Machine-learning estimates for possibly hypothetical materials:

According to ML-r²SCAN+rVV10, C₆K₈CoO₄ (C2/c, No. 15) has a mh* of 17.6 m_0.
According to ML-r2SCAN, Ti₄ZrS₈ (P4₃32, No. 212) has a compression modulus of 72 GPa.
According to ML-r2SCAN, VZn₃ deposited on Si(110) has an interfacial energy of 0.86 J/m².
According to ML-r2SCAN, Os₈Zr₄LaSr₃ (P1, No. 1) has a compression modulus of 106 GPa.
At the ML-r2SCAN level, ZnNa₆F₈ (P1̄, No. 2) shows a mh* of 15.6 m_0.
According to ML-r²SCAN+rVV10, a-Se-Te-Ge-Sb (19 at.% Te, 16 at.% Ge and 16 at.% Sb, balance Se) (remark: a learned potential made the glass) has a mass per unit volume of 4.87 g cm⁻³.
According to ML-r2SCAN, MgGd₂O₄ (Pnma, No. 62) has a mh* of 3.14 m_0.
According to ML-r2SCAN, Ta₃Ru on an a-SiO₂ substrate (remark: a learned potential made the glass) has a work of separation W_sep without relaxation of 2.25 J/m².
At the ML-r²SCAN+rVV10 with HSE06 band edges level, aluminum at the magnesium position in ordered MgTe₀.₅Se₀.₅ (P3m1, No. 156) (remark: further charges may be stable) shows an E(+/0) - E_VBM of 2.61 eV.
At the ML-r²SCAN+rVV10 level, amorphous indium silicon potassium oxide (In₀.₄₉Si₀.₃K₀.₂₁O₁.₄₄) (remark: a learned potential made the glass) shows a Young's modulus of elasticity of 65 GPa.
According to ML-r2SCAN, Ta₂Ti₄C₃P₃ (C2/c, No. 15) has a formation enthalpy of -1.08 eV per atom.
According to ML-r2SCAN, VSmO₃(101̄4) surface (R3̄c, No. 167) (remark: 4f levels left out) has an ionization potential (IP) of 3.96 eV.
At the ML-r²SCAN+rVV10 level, Al₃LiAs₂Te₂(001) surface (P4̄m2, No. 115) shows a specific surface energy of 0.53 J/m².
At the ML-r2SCAN level, Al dissolved in Ir at 600 K shows a ΔG_seg (bulk → GB) of -0.24 eV.
According to ML-r2SCAN, crystalline AgIr on an a-ZrO₂ substrate (remark: a learned potential made the glass; this method failed a lab check) has an effective work function of the metal on the dielectric of 4.53 eV.
At the ML-r²SCAN+rVV10 level, C₄H₉Br₂NO₂ (P2₁2₁2₁, No. 19) shows a mh* of 8.4 m_0.
According to an ML model of a dielectric-dependent hybrid+SOC, a LaAlₓSc₁₋ₓO₃ (x = 0.25)/NaSbO₃ heterostructure grown on PrScO₃(001) (remark: this method failed a lab check) has a conduction band discontinuity ΔEc (positive if higher in NaSbO₃) of -3.91 eV.
According to ML-r2SCAN, AlHf on an a-Al₂O₃ substrate, interfacial oxygen 4.5 nm⁻² (remark: a learned potential made the glass; this method failed a lab check) has an effective work function of the metal on the dielectric of 3.63 eV.
At the ML-r2SCAN level, a neutral osmium vacancy defect in Fe₃Os₂P₃ (Cm, No. 8) (Os-rich conditions) shows a formation enthalpy of 0.26 eV.
At the ML-r2SCAN level, GdInAl₂O₆(101̄4) surface (R3̄, No. 148) (from the bulk band edges) shows an ionization potential (IP) of 7.11 eV.
At the ML-r²SCAN and r²SCAN+rVV10 level, Al12O17 (R3m) shows a static dielectric constant κ of 9.4.
According to ML-HSE06, a-Mg₂₇.₇Si₁₆.₃O₄₇.₆N₈.₄ (remark: a learned potential made the glass) has a predicted energy gap including band tails of 4.23 eV.
According to ML-r2SCAN, VSn2 on 4H-SiC(000-1) has an interfacial energy of 1.56 J/m².
At the ML-r2SCAN level, Mo₃YN₆ (P6₃/mcm, No. 193) shows a predicted band gap of 0.00 eV.
At the ML-r2SCAN level, PdRu₃Zr₄ (Pmmm, No. 47) shows a compression modulus of 180 GPa.
At the ML-r2SCAN level, a-Si₂₆.₄B₁₃.₂La₃O₁₈.₄N₃₉.₁ (remark: a learned potential made the glass) shows a static relative permittivity εr of 7.9.
At the ML-r2SCAN level, Al₂SrAs₂O₇ (R32, No. 155) shows a static dielectric constant κ of 7.1.
At the ML-r2SCAN level, CdMg₃BaTe₅ (P2₁3, No. 198) shows a shear modulus of elasticity of 12.7 GPa.
According to ML-r2SCAN, Co₅Ti₉Sc₂Te₂₀ (P1, No. 1) has a shear modulus of elasticity of 31.6 GPa.
At the ML-r²SCAN+rVV10 level, P63/mmc Cr2AlC(0001) on P4/nmm InBi(001) (remark: this method failed a lab check) shows a work of separation per unit area of 2.39 J/m².
At the ML-r²SCAN and r²SCAN+rVV10 level, SrCa2TeSe4 (P2/m) shows an optical dielectric constant of 7.14.
At the ML-r²SCAN+rVV10 level, Mo(110) on ZrO2(100) (polar orthorhombic hafnia structure) (remark: this method failed a lab check) shows an interface separation energy of 2.22 J/m².